| crystal | symmetry | case | theory | remark | result |
|---|---|---|---|---|---|
| Ca<sub>2</sub>PdZrO<sub>6</sub> | No. 225 | - | ML-r²SCAN | without LO-TO splitting | highest phonon wavenumber at q = 0 (without LO–TO splitting) 812 cm^-1 |
| AgScZrGeTe<sub>6</sub> | No. 1 | (001) face | ML-RPBE | - | RPBE ΔE<sub>ads</sub>(*O) 0.88 eV |
| cubic SrS(100)/trigonal SiO<sub>2</sub>(10-11) interface, fit 2 | - | - | ML-r2SCAN+rVV10 with HSE06 band edges | - | valence-band offset (SrS minus SiO<sub>2</sub>) 2.63 eV |
| amorphous Zr75Lu22Ta3 oxide | - | - | ML-r2SCAN+rVV10 | a learned potential made the glass | density 6.42 g/cm³ |
| In<sub>0.3125</sub>Ga<sub>0.6875</sub>As<sub>0.125</sub>Sb<sub>0.875</sub>/InP heterojunction, coherently strained to (001)-oriented GaSb | - | - | ML-HSE06 with spin–orbit coupling | this method failed a lab check | valence-band offset (In<sub>0.3125</sub>Ga<sub>0.6875</sub>As<sub>0.125</sub>Sb<sub>0.875</sub> minus InP) 0.83 eV |
| CsAlSiS<sub>4</sub> | No. 33 | at 300 K | ML-r²SCAN | - | phonon thermal conductivity of the isotopically pure crystal 1.00 W/(m K) |
| Y2GeS | I41/amd | - | ML-r2SCAN+rVV10 | - | ΔH<sub>f</sub> -1.74 eV per atom |
| Be(0001) on Al-ended LiAlO2(101) (γ-LiAlO2 structure) | - | - | ML-r2SCAN+rVV10 | this method failed a lab check | work of separation 1.48 J/m2 |
| Nd<sub>8</sub>O<sub>9</sub>S<sub>3</sub> | No. 11 | (001) face | ML-r²SCAN | - | surface energy σ 0.82 J/m2 |
| amorphous Si51Nb49 oxide | - | - | ML-r2SCAN+rVV10 | a learned potential made the glass | Young's modulus of elasticity 58 GPa |
| F-terminated diamond(111) with a NiSi overlayer | - | - | ML-r2SCAN with HSE06 band edges | this method failed a lab check | Φ<sub>Bn</sub> 0.91 eV |
| Fe<sub>2</sub>Co<sub>2</sub>Ni | No. 139 | (116) face | ML-r²SCAN | - | surface energy σ 2.62 J/m2 |
| chalcopyrite MgGeAs<sub>2</sub>(001)/kesterite Cu<sub>2</sub>ZnSnS<sub>4</sub>(001) interface, fit 2 | - | - | ML-r2SCAN+rVV10 with HSE06 band edges | - | valence-band offset (MgGeAs<sub>2</sub> minus Cu<sub>2</sub>ZnSnS<sub>4</sub>) 0.28 eV |
| Zn<sub>x</sub>Cd<sub>1−x</sub>Se (x = 0.375)/InAs<sub>1−x</sub>P<sub>x</sub> (x = 0.375) heterojunction, coherently strained to (110)-oriented GaSb | - | - | ML-HSE06 with spin–orbit coupling | this method failed a lab check | conduction-band offset (InAs<sub>0.625</sub>P<sub>0.375</sub> minus Zn<sub>0.375</sub>Cd<sub>0.625</sub>Se) -0.25 eV |
| BaCu<sub>3</sub> | No. 221 | - | ML-MS2 | - | ΔH<sub>f</sub> 0.14 eV per atom |
| SrSiSb<sub>2</sub> | No. 166 | - | ML-r2SCAN+rVV10 | - | B<sub>0</sub> 42.5 GPa |